Machine-learning estimates, not calculations

According to ML-predicted HSE06, the lutetium-indium pair (Lu_Al–In_Al) in w-aluminum nitride (remark: shallow levels aren't counted) has a transition level above valence band (+1/0) of 0.06 eV.

According to estimated HSE06, the cobalt-arsenic pair (Co_i–As_N) in hexagonal gallium(III) nitride has a binding energy (positive if they attract) (As_N(0) + Co_i(+1) → As_N–Co_i(+1)) of 0.22 eV.

At the ML-HSE06 level, Hf on Si's site next to I on N's site in beta-Si3N4 in P63/m shows a binding energy (positive if they attract) (Fermi level at the valence band's top) of 0.52 eV.

According to surrogate HSE06, the tungsten-oxygen pair (W_Sc–O_Sc) in cubic scandia in No. 206 (remark: shallow levels aren't counted) has a transition level above valence band (+3/+2) of 2 eV.

According to surrogate HSE06, Y on Hf's site next to interstitial Mn in monoclinic HfO2 in P21/c (remark: shallow levels aren't counted) has a transition level above valence band (+3/+2) of 1.69 eV.

According to surrogate HSE06, the beryllium-vacancy pair (Be_i–V_O) in baddeleyite (zirconium dioxide) (remark: shallow levels aren't counted) has a transition level above valence band (+4/+2) of 2.93 eV.

At the estimated HSE06 level, titanium diffusing interstitially in 4H-silicon carbide (q = +1) shows a migration barrier of 2.98 eV.

According to surrogate HSE06, the nitrogen-magnesium pair (N_O–Mg_Si) in disilicon dinitride oxide in No. 36 has a binding energy (positive if they attract) (Mg_Si(0) + N_O(0) → Mg_Si–N_O(0)) of 1.58 eV.

At the estimated HSE06 level, the magnesium-indium pair (Mg_C–In_C) in diamond (carbon) shows a binding energy (positive if they attract) (between neutral defects) of 6.53 eV.

According to estimated HSE06, the tellurium-iron pair (Te_O–Fe_Cu) in copper(I) oxide in No. 224 has a binding energy (positive if they attract) (Fe_Cu(+1) + Te_O(0) → Fe_Cu–Te_O(+1)) of 0.45 eV.

According to ML-predicted HSE06, Na migration by the vacancy mechanism in Si in Fd-3m (diamond-cubic, on Si's site, paired with a vacancy of Si, charge +1) has a migration barrier of 2.15 eV.

At the estimated HSE06 level, the yttrium-carbon pair (Y_B–C_B) in cubic boron nitride shows a binding energy (positive if they attract) (C_B(-1) + Y_B(0) → C_B–Y_B(-1)) of 1.19 eV.

At the ML-estimated HSE06 level, the zinc-oxygen pair (Zn_La–O_La) in hexagonal lanthana shows a binding energy (positive if they attract) (O_La(+3) + Zn_La(+1) → O_La–Zn_La(+4)) of 0.55 eV.

At the surrogate HSE06 level, the nitrogen-fluorine pair (N_i–F_Ge) in zinc-blende SiGe in No. 216 (ordered alloy) (remark: shallow levels aren't counted) shows a transition level above valence band (+1/0) of 0.7 eV.

According to estimated HSE06, the tungsten-titanium pair (W_Si–Ti_Hf) in hafnium orthosilicate in No. 141 (remark: shallow levels aren't counted) has a transition level above valence band (-3/-4) of 7.03 eV.

According to surrogate r2SCAN, Co migration by the interstitial mechanism in AlAs in F-43m (zinc-blende, charge 0) has a migration barrier of 0.46 eV.

At the ML-estimated HSE06 level, the sulfur-lithium pair (S_O–Li_Sn) in alpha-stannous oxide shows a binding energy (positive if they attract) (Fermi level at mid-gap) of 0.22 eV.

At the ML-HSE06 level, the tantalum-strontium pair (Ta_In–Sr_In) in bixbyite indium(III) oxide in No. 206 shows a binding energy (positive if they attract) (Sr_In(0) + Ta_In(+2) → Sr_In–Ta_In(+2)) of 0.43 eV.

At the surrogate HSE06 level, the strontium-carbon pair (Sr_Al–C_Al) in sapphire (aluminum oxide) (remark: shallow levels aren't counted) shows a transition level above valence band (-2/-3) of 6.32 eV.

At the ML-HSE06 level, Re on Ga's site next to a vacancy of O in InGaZnO4 in P2/m (an ordered alloy) shows a binding energy (positive if they attract) (between neutral defects) of 0.58 eV.

According to surrogate HSE06, chromium diffusing interstitially in zinc-blende ZnSe (q = 0) has a migration barrier of 0.6 eV.

At the ML-estimated HSE06 level, the nickel-titanium pair (Ni_i–Ti_Mo) in 2H-molybdenum disulphide in No. 194 shows a binding energy (positive if they attract) (Ti_Mo(-1) + Ni_i(+1) → Ti_Mo–Ni_i(0)) of 0.88 eV.

According to estimated r2SCAN, tin diffusing interstitially in orthorhombic yttrium trifluoride (q = 0) has a migration barrier of 0.73 eV.

According to ML-estimated HSE06, the oxygen-iodine pair (O_Si–I_O) in α-quartz silicon dioxide has a binding energy (positive if they attract) (Fermi level at mid-gap) of 3.53 eV.

At the ML-HSE06 level, the nickel-indium pair (Ni_i–In_Ga) in β-gallium(III) oxide shows a binding energy (positive if they attract) (between neutral defects) of 0.13 eV.

According to estimated r2SCAN, B migration by the vacancy mechanism in Mo in Im-3m (bcc, on Mo's site, paired with a vacancy of Mo) has a migration barrier of 1.41 eV.

According to ML-estimated HSE06, the tin-potassium pair (Sn_Zr–K_Zr) in zircon (ZrSiO4) has a binding energy (positive if they attract) (K_Zr(-3) + Sn_Zr(-1) → K_Zr–Sn_Zr(-4)) of -0.69 eV.

At the surrogate HSE06 level, P on Hf's site next to Sc on Hf's site in HfZrO4 in Pc (an ordered alloy) (remark: shallow levels aren't counted) shows a transition level below conduction band (0/-2) of 1.19 eV.

According to surrogate HSE06, the zirconium-rhenium pair (Zr_Cd–Re_Cd) in cubic cadmium telluride (remark: shallow levels aren't counted) has a transition level above valence band (+3/+2) of 0.67 eV.

According to ML-predicted r2SCAN, iron diffusing interstitially in garnet Y3Al5O12 (q = 0) has a migration barrier of 0.49 eV.

At the surrogate HSE06 level, the copper-vacancy pair (Cu_i–V_O) in anatase (titania) (remark: shallow levels aren't counted) shows a transition level above valence band (+4/+3) of 1.72 eV.

According to surrogate HSE06, the sulfur-manganese pair (S_F–Mn_Ca) in α-calcium fluoride has a binding energy (positive if they attract) (Mn_Ca(0) + S_F(+1) → Mn_Ca–S_F(+1)) of 1.64 eV.